# Output of a DFT surrogate for possibly hypothetical materials (not first-principles results)

ML-r²SCAN run on β-Ga2O3(001) covered by TiCr2 finished: interfacial energy γ = -1.67 J/m2
an ML model of a dielectric-dependent hybrid with spin–orbit coupling run on β-Al0.75Ga1.25O3–β-Al0.5In0.5GaO3 heterointerface, (−201) orientation, at the in-plane lattice constant of β-Ga2O3 (remark: this method failed a lab check) finished: barrier height for electrons going from β-Al0.75Ga1.25O3 to β-Al0.5In0.5GaO3 = -0.49 eV
ML-r2SCAN with HSE06 band edges run on GaN(000-1) covered by LaSi (remark: this method failed a lab check) finished: Schottky barrier Φn = 0.88 eV
ML-r2SCAN+rVV10 run on CdDyCsTe3 in Cmcm finished: CBM effective mass = 0.57 m_0
ML-r2SCANh run on Ti17Y6O43 in F-43m (remark: without LO-TO splitting) finished: highest phonon wavenumber at q = 0 (without LO–TO splitting) = 858 cm-1
ML-HSE06 with spin–orbit coupling run on AlP0.5Sb0.5–In0.8125Al0.1875As0.25P0.75 heterointerface, (001) orientation, at the in-plane lattice constant of InP (remark: this method failed a lab check) finished: barrier height for electrons going from AlP0.5Sb0.5 to In0.8125Al0.1875As0.25P0.75 = -0.21 eV
ML-r²SCAN run on Hf20.7Zr11Y2.8O61.6N3.9 glass (remark: a learned potential made the glass) finished: dielectric constant κ (static) = 21.5
ML-r2SCAN+rVV10 run on orthorhombic BaAg2(011)/tetragonal SnO2(100) stack (remark: this method failed a lab check) finished: W_sep = 1.63 J/m2
ML-r²SCAN run on Ta2Hf4KN9 in P-1 finished: bulk modulus B0 = 80 GPa
ML-r²SCAN run on U3BaGe in P4/nmm, U/Ge site exchange, charge: 0 finished: defect formation energy E_form of a closely spaced antisite pair = 1.72 eV
ML-r²SCAN run on Sc5As2 in C2/c, (11-1) surface finished: OOH adsorption energy (r2SCAN) = 1.06 eV
ML-r2SCAN+rVV10 run on AuIn2(111)/PtS2 monolayer finished: rigid work of separation = 0.61 J/m2